Surrogate-model predictions

[surrogate r²SCAN+rVV10] SrNb4O6(001) on Ni2In3(01-11): work of interfacial separation = 1.08 J m-2
[surrogate r²SCAN+rVV10] Ni3B(010) on Co2MnSi(110): work of interfacial separation = 4.44 J m-2
[surrogate r²SCAN+rVV10] Ru2B3(10-10) on α-W(110): work of interfacial separation = 5.4 J m-2
[surrogate r²SCAN+rVV10] YPd3(100) on SrS2(112) (remark: this method failed a lab check: work of separation): work of interfacial separation = 1.98 J m-2
[surrogate r²SCAN+rVV10] Y5Ge3(0001) on ZnTe(111)A (remark: this method failed a lab check: work of separation): work of interfacial separation = 1.93 J m-2
[surrogate r²SCAN+rVV10] Cmcm YGe3(010) on Pnma Cr3C2(100): work of interfacial separation = 3.83 J m-2
[surrogate r²SCAN+rVV10] LiRhO2(10-14) on TbNiSb(110): work of interfacial separation = 2.49 J m-2
[surrogate r²SCAN+rVV10] CoSi(110) on Hf3Si2(110): work of interfacial separation = 4.2 J m-2
[surrogate r²SCAN+rVV10] GaAs(111)A on NaLuS2(0001): work of interfacial separation = 0.59 J m-2
[surrogate r²SCAN+rVV10] baryte-structured BaSO4(100) with a W(110) overlayer (remark: this method failed a lab check: a work of adhesion's change between two substrates): work of separation (WoS) = 0.74 J m-2
[surrogate r²SCAN+rVV10] Al(100) on Cu2HgSiS4(110) (remark: this method failed a lab check: work of separation): work of interfacial separation = 0.88 J m-2
[surrogate r²SCAN+rVV10] BiTaO4(010) on MgAl2O4(111): work of interfacial separation = 2.41 J m-2
[surrogate r²SCAN+rVV10] BaNbO3(100) on Nb2Se9(001) (remark: this method failed a lab check: work of separation): work of interfacial separation = 1.16 J m-2
[surrogate r²SCAN+rVV10] Na2Te(111) on Cu2CdSiTe4(001): work of interfacial separation = 0.39 J m-2
[surrogate r²SCAN+rVV10] CuMnAs(001) on ScGe2(001): work of interfacial separation = 2.72 J m-2
[surrogate r²SCAN+rVV10] wolframite-structured InTaO4(010) with a TiN(001) overlayer (remark: this method failed a lab check: a work of adhesion's change between two substrates): work of separation (WoS) = 1.39 J m-2
[surrogate r²SCAN+rVV10] ZrH2(101) on Pt(110): work of interfacial separation = 4.18 J m-2
[surrogate r²SCAN+rVV10] Fm-3m Co2FeAl(100) on Pnnm In4Se3(010) (remark: this method failed a lab check: work of separation): work of interfacial separation = 1.49 J m-2
[surrogate r²SCAN+rVV10] TiIr3(110) on SrRuO3(010): work of interfacial separation = 4.05 J m-2
[surrogate r²SCAN+rVV10] ErNiSb(110) on SnTe(100): work of interfacial separation = 1.28 J m-2
[surrogate r²SCAN+rVV10] ScGe(001) on Os(0001): work of interfacial separation = 3.39 J m-2
[surrogate r²SCAN+rVV10] HgIn(10-14) on cubic GaN(110) (remark: this method failed a lab check: work of separation): work of interfacial separation = 1.25 J m-2
[surrogate r²SCAN+rVV10] P-3m1 ZrTe2(0001) on P42/mnm TiO2(110) (remark: this method failed a lab check: work of separation): work of interfacial separation = 0.22 J m-2
[surrogate r²SCAN+rVV10] Pm-3m ScAl3(100) on I-4 ZnGa2Te4(100) (remark: this method failed a lab check: work of separation): work of interfacial separation = 0.97 J m-2